## Co₂MnTi₄S₈ (Cc)
ML-r2SCAN results
plasma frequency: 1.10 eV

## GaAl3P4 (P-43m), Cr on Ga's site
an ML model of the study of a defect (r²SCAN, against HSE06's band edges, with one trapped carrier's self-interaction removed) results
remark: further charges may be stable
defect formation energy (DFE) with EF at the center of the band gap, under defect-favoring growth conditions: 1.64 eV

## Ge₆F₆IN (Pnma)
ML-r²SCAN+rVV10 results
hole effective mass mh*: 1.28 mₑ

## a-Ge–Sb–Te–Se (22 at.% Ge, 6 at.% Sb, 20 at.% Te and 52 at.% Se)
ML-r²SCAN+D3 results
remark: a learned potential made the glass
energy of formation: -0.11 eV/atom